A fitted model's guesses for real and hypothetical materials

ML-r²SCAN with HSE06 band edges run on ZrB2 on ZnSe(001) (remark: this method failed a lab check) finished: electron barrier = 0.75 eV